Compound, Symmetry, Case, Theory, Remark, Result
tetragonal AgCuHgSe4Si, I-4, "substitutional N impurity at the Se site, in the growth that favours it most", ML-r2SCAN with HSE06 band edges, further charges may be stable, formation energy with Fermi level in mid gap 3.2 eV
cubic Hf4N3V, Pm-3m, -, ML-PBEsol + spin-orbit coupling, -, resistivity at 300 K 40 μΩ cm